Surrogate-model predictions

formula, functional, work per unit area to separate the interface into two free surfaces [J m-2]
F-43m CdS(110) on Pnma CaSnO3(010), ML-predicted r2SCAN+rVV10, 0.67